R-3m RbSmS2(0001) on Fd-3m Ca2Nb2O7(110) was studied in ML-r2SCAN+rVV10 with HSE06 band edges (remark: 4f levels left out), where its ΔE$_{v}$ (RbSmS$_{2}$ relative to Ca$_{2}$Nb$_{2}$O$_{7}$) equals 1.5 eV.